To the reader: each result here is what a machine-learned model estimates the named functional would give, not a calculation or measurement. Some random noise has been added.

The predicted binding energy (positive if they attract) (between neutral defects) for the O_i–Ru_Be complex in bromellite (BeO), using ML-DFT-HSE06, is 5.5 eV.
For N at an interstitial site complexed with vanadium at the Ge position in zinc-blende SiGe (long-range-ordered alloy), ML-DFT-HSE06 gives the association energy for neutral defects (positive if bound) as 3.19 eV.
Using ML-DFT-r2SCAN, we find that the relaxed film-substrate work of separation for the Cu(111)/B-terminated ZrB2(0001) (aluminium diboride type) interface with 3.3 atoms/nm² of O (remark: not checked against measurements) is about 2.4 J/m^2.
The E_b (> 0 is attractive) for neutral pair from neutral constituents that ML-DFT-HSE06 assigns to Ta(Si)-Ag(i) in elemental silicon is 0.9 eV.
For Cd_In-Sᵢ in CuAu-I ordered InGaAs₂ (P4̄m2, #115, modeled as an ordered alloy), ML-DFT-HSE06 gives the association energy (positive if bound) for neutral defects as about 0.5 eV.
For the interstitial detachment energy (cost of moving the added interstitial far from the cluster, all species neutral) for diamond-cubic Ge (Fd-3m) containing the Mn interstitial attached to a monovacancy with four Se substituted in its first shell, the ML-DFT-HSE06 value is 1.5 eV.
For a sulfur–chlorine defect pair (Sᵢ–Cl_O) in wurtzite BeO, the ML-DFT-HSE06 binding energy of the complex (neutral defects, positive means attraction) is 4.3 eV.
For Se on As's site next to interstitial Zn in cubic BAs (F-43m), the binding energy (positive if they attract) (between neutral defects) at the ML-DFT-HSE06 level of theory is 0.2 eV.
At the ML-DFT-r2SCAN level, the segregation energy for one Sc atom in an interstitial position at the Ir (fcc)/Si(111) interface (remark: an idealized interface) is about -3.1 eV.
The binding energy (positive if they attract) (between neutral defects) for a defect pair of beryllium incorporated on the magnesium sublattice and a scandium interstitial in B1 magnesia, according to ML-DFT-HSE06, is 4.5 eV.
For As on the Si sublattice at the junction of Lu and Si(001) (remark: an idealized interface), the minimum segregation energy (interface minus semiconductor interior, at the most favourable site) expected from ML-DFT-r2SCAN is -0.96 eV.
ML-DFT-r2SCAN puts the relaxed adhesion energy (work per area to split the interface, minimized over which surface keeps the impurity) for ZrO2(210) (polar orthorhombic hafnia structure) coated with TiAl(101), with Cl at a coverage of 0.19 ML at the boundary (remark: not checked against measurements) at 0.8 J/m^2.
The ML-DFT-r2SCAN interface segregation energy (referenced to the dopant inside the semiconductor, negative if the best interface site attracts it) for a single C interstitial at the boundary between Si(111) and a film of Rh2Sn (remark: an idealized interface) is -1.5 eV.
Modelling a single Ti interstitial placed at the ScPt-on-Si(111) interface (remark: an idealized interface) with ML-DFT-r2SCAN, one finds that the segregation energy (negative when the best interface site is more stable than a site inside the semiconductor) is about -0.9 eV.
The ML-r²SCAN+rVV10 relaxed work of separation for the Sn(100)/NbO(110) (niobium monoxide type) interface after the addition of an amount of N equivalent to 1.06 ML (remark: this method has passed no lab check, and failed one on pairs that react) is about 1.0 J/m^2.
The ML-DFT-r2SCAN result for the dopant segregation energy (best interface site relative to the semiconductor interior, negative if the interface is preferred) of an extra Zr atom between lattice sites sitting between the Ga2O3 film and the Ge(001) surface (remark: an idealized interface; a learned potential made the glass) is -6.5 eV.
Checked the ML-DFT-HSE06 binding energy of the complex (positive = bound) for neutral defects for the complex formed by Pd at the Ge position and In at the Ge position (Pd_Ge–In_Ge) in zinc-blende SiGe (F4̄3m, an ordered alloy) and got about 0.2 eV.
